According to ML-r2SCAN, trigonal Eu2O2Se [P-3m1] has a spin polarization P at the Fermi energy of 94 %.
At the ML-r2SCAN level, monoclinic Ba2CdS3 [Pm] shows a vibrational free energy at 600 K of -186 meV per atom.
At the ML-r2SCAN+U level, monoclinic InMo2O6 [C2] shows a band gap pressure coefficient of -7 meV/GPa.
At the ML-r2SCAN level, Cu2RhS2 [Ibam] shows a maximum integrated spin magnetization within an atomic sphere of 0.32 μ_B.